interface of GaN with MgSe, strained to GaAs (001); ML-HSE06+SOC (remark: this method failed a lab check); hole barrier from the first layer into the second: 0.63 eV
Hg₃Mg₂S₅ (space group I4̄m2, no. 119), Li_{Hg} defect, under the most favorable growth conditions for the defect; ML-r2SCAN+rVV10 with HSE06 band edges (remark: further charges may be stable); formation energy with Fermi level in mid gap: 0.30 eV
Cu2Ag3Bi2Te4Ir (space group R-3m), (10-11) surface; ML-r2SCAN+rVV10; work function: 4.65 eV
Zr₂Sr₃Se₃O₁₀ (space group C2/m, no. 12); ML-PBE0; electronic permittivity: 3.57